Machine-learning estimates for possibly hypothetical materials:

Crystal & Symmetry & Case & Theory & Remark & Valence band maximum below the vacuum level [eV] \\
\hline
ZnS & P63mc & (10-10) surface, from the bulk band edges & ML-HSE06 & - & 6.88 \\
orthorhombic KP₅(010) surface & Pmc2₁ & from the bulk band edges & ML-r²SCAN & - & 3.61 \\
tetragonal Zn₉Se₈Cl₂(110) surface & P4₂/nmc & from the bulk band edges & ML-r²SCAN+rVV10 & - & 6.15 \\
monoclinic MnP₂O₆(010) surface & C2/m & from the bulk band edges & ML-HSE06 & - & 7.84 \\
orthorhombic BaTb₂Te₄(100) surface & Pnma & from the bulk band edges & ML-HSE06 & 4f levels left out & 4.49 \\
orthorhombic AlTl₄In₃Te₈(100) surface & Ima2 & from the bulk band edges & ML-HSE06 & - & 5.40 \\
Ru2Se3S & R-3 & (10-14) surface, from the bulk band edges & ML-HSE06 & - & 5.80 \\
trigonal NdPdSbO₆(10-12) surface & P-31c & from the bulk band edges & ML-HSE06 & 4f levels left out & 7.97 \\
tetragonal Gd₂CrSiO₈(107) surface & I-4m2 & from the bulk band edges & ML-HSE06 & - & 8.15 \\
SrNi3O4 & Cmmm & (111) surface, from the bulk band edges & ML-HSE06 & - & 4.65 \\
tetragonal Ca₂Zn₂CdS₅(100) surface & I-4m2 & from the bulk band edges & ML-r²SCAN & - & 5.69 \\
cubic RbZnF₃(110) surface & Pm-3m & from the bulk band edges & ML-HSE06 & - & 9.10 \\
orthorhombic NiTa₂O₆(100) surface & Pbcn & from the bulk band edges & ML-r²SCAN+U & - & 6.78 \\
monoclinic BaTi₆O₁₃(11-1) surface & C2/m & from the bulk band edges & ML-r²SCAN & - & 7.14 \\
tetragonal K₂HgZnH₄(112) surface & I-42m & from the bulk band edges & ML-HSE06 & - & 4.64 \\
tetragonal SrAgSF(101) surface & P4/nmm & from the bulk band edges & ML-r²SCAN & - & 4.54 \\
monoclinic CrHfO₄(001) surface & C2/m & from the bulk band edges & ML-HSE06 & - & 7.83 \\
orthorhombic YMgInSe₃(100) surface & Cmcm & from the bulk band edges & ML-r²SCAN+rVV10 & - & 5.15 \\
triclinic KH₂₀C₆BrN₄(001) surface & P-1 & from the bulk band edges & ML-r²SCAN+rVV10 & - & 5.40 \\
tetragonal CaMgF₄(105) surface & I4/mcm & from the bulk band edges & ML-r²SCAN & - & 9.12 \\
InGaO3 & P63/mmc & (10-12) surface, from the bulk band edges & ML-HSE06 & - & 8.60 \\
NaHfTlAgAsS6 & P-1 & (001) surface, from the bulk band edges & ML-HSE06 & - & 5.50 \\
H3C7N3 & C2 & (310) surface, from the bulk band edges & ML-HSE06 & - & 6.81 \\
orthorhombic K₃ScSb₂(110) surface & Ibam & from the bulk band edges & ML-r²SCAN & - & 2.41 \\